Learned estimates of DFT results for possibly hypothetical materials (not calculations)

Q: What does ML-r2SCAN give for orthorhombic PdAg24Sn7 [Imm2]?
A: The interband ε2 (3 eV) is 7.48.

Task: estimate the ML-r²SCAN+U shifted to the HSE06 gap result for orthorhombic Ca2CrO4 [Pbca].
Answer: estimated onset above band gap 0.081 eV